Machine-learning estimates, not calculations

Within ML-estimated HSE06, the 1NN complex of one Ti atom in place of a host Hf atom with one Mo atom in place of a host Hf atom in o-HfO2 (Pca21) (remark: shallow levels aren't counted) is found to have a -1/-2 thermodynamic level (from VBM) of 4.63 eV.